R-3c CaCO3(10-14) on P63/mmc WS2(0001) was studied in ML-r2SCAN+rVV10 with HSE06 band edges, where its valence offset (film less substrate) equals -1.94 eV.
Within ML-r2SCAN+rVV10, Sb2MnS4 in R-3m is found to have a shear modulus of 20.8 GPa.
Within ML-r2SCAN with HSE06's shift, melt-quenched amorphous Al22.8Sc17.2O60 (remark: a learned potential made the glass; this method failed a lab check) is found to have an estimated Tauc gap of 5.77 eV.
Within ML-r2SCAN+rVV10, Pm-3m TmAu(110) on Fd-3m LaRu2(111) (remark: this method failed a lab check) is found to have a work of separation of 2.47 J/m².
tetragonal Ga5La4Ca in P4/mmm was studied in ML-DFT-r2SCAN, where its plasma frequency equals 3.53 eV.
Hf/Au site exchange in tetragonal HfAu3 in I4/mcm (charge: 0) was studied in ML-DFT-r2SCAN, where its energy to exchange two nearby atoms equals 1.91 eV.
Within ML-r2SCAN with HSE06 band edges, the Zr3Si2/6H-SiC (0001) contact (remark: this method failed a lab check) is found to have an electron barrier of 0.75 eV.
melt-quenched amorphous Nb16.9Pb9.8Si7.1O66.2 was studied in ML-r2SCAN+rVV10 (remark: a learned potential made the glass), where its density equals 5.13 g/cm³.
the Mo (110)/NaCl (100) interface was studied in ML-r2SCAN+rVV10 with HSE06 band edges (remark: this method failed a lab check), where its electron barrier equals 1.86 eV.
The (001) surface of ThTc2Si2 in I4/mmm was studied in ML-DFT-r2SCAN, where its surface energy equals 1.70 J/m2.
Within ML-DFT-HSE06, melt-quenched amorphous Si20.3Ti11.8Al4.8O46N17 (remark: a learned potential made the glass) is found to have an estimated gap with tail states of 3.12 eV.
Within ML-r2SCAN and HSE06, hexagonal VSe in P6_3/mmc is found to have a static permittivity of 10.5.
Within ML-DFT-r2SCAN, orthorhombic Pt3PbGe in Amm2 is found to have a shear modulus of 40.6 GPa.
Within ML-HSE06 + spin-orbit coupling, In0.625Ga0.375As/In0.75Al0.25As0.125P0.875 on InP(001) (remark: this method failed a lab check) is found to have a hole barrier from the first layer into the second of 0.47 eV.
LiMo2TlO8 in C2/c was studied in ML-DFT-r2SCAN, where its hole mass equals 2.95 m_e.
Within ML-DFT-r2SCAN, the (100) surface of monoclinic ZrScLa3N5 in P2/m is found to have a surface energy of 0.75 J/m2.
melt-quenched amorphous In18.3Ga10.7Sn9.2O61.8 was studied in ML-DFT-r2SCAN (remark: a learned potential made the glass), where its static dielectric constant equals 14.7.
Within ML-r2SCAN+rVV10, CsMg4As2P in P4/mmm is found to have an estimated band gap of 1.57 eV.
Within ML-r2SCAN+rVV10 with HSE06 band edges, the CaPdF6 (10-11)/GeF2 (100) heterojunction is found to have a valence offset (film less substrate) of -2.44 eV.
Within ML-r2SCAN+U, monoclinic CoFe2(MoO4)2(OH)2·4H2O in P2_1/c is found to have an estimated band gap of 2.38 eV.
Within ML-DFT-r2SCAN, tetragonal Ag2ErP2 in I4/mmm is found to have a phonon-limited resistivity at 300 K of 25.9 μΩ cm.
amorphous Si93Mg7 oxynitride with 72% N was studied in ML-r2SCAN+rVV10 (remark: a learned potential made the glass), where its formation energy equals -1.53 eV/atom.
The (103) surface of Zn4PdPbO8 in P4322 (from the bulk band edges) was studied in ML-DFT-r2SCAN, where its ionization energy equals 6.28 eV.
Within ML-DFT-r2SCAN, the (011) surface of orthorhombic Zn4Pd3 in Immm is found to have a surface energy of 1.36 J/m2.